Machine-learning estimates, not calculations

We ran ML-HSE06 on Ti in place of one Al atom next to interstitial Ni in alpha-Al2O3 [R-3c] and found that its charge-neutral pair binding energy is 0.67 eV.